Estimates for ideal, clean interfaces

Within ML-predicted r²SCAN+rVV10, Fm-3m PtSn2(110) on F-43m CuCl(110) (remark: this method failed a lab check: work of separation) is found to have a work of separation (WoS) of 0.7 J m-2. P63/mmc Ti2AlN(10-10) on P63/mmc Ru(0001) was studied in ML-predicted r²SCAN+rVV10, where its work of separation (WoS) equals 2.9 J m-2. I4/mmm TiH2(101) on P63/mmc InSe(0001) was studied in ML-predicted r²SCAN+rVV10 (remark: this method failed a lab check: work of separation), where its work of separation (WoS) equals 0.3 J m-2. Within ML-predicted r²SCAN+rVV10, P-4m2 InGaP2(001) [zincblende (100)] on Im-3 IrP3(100) is found to have a work of separation (WoS) of 1.5 J m-2.